# Machine-learning estimates for possibly hypothetical materials (not calculations)

According to ML-r2SCAN+rVV10, silver ditungstate (R$\bar{3}$, no. 148) has a shear modulus of 26.9 GPa.